Within ML-r2SCAN, rhombohedral YAu₃Ru₄ (R3̄m) is found to have a Drude plasma energy ħΩ_p of 3.82 eV.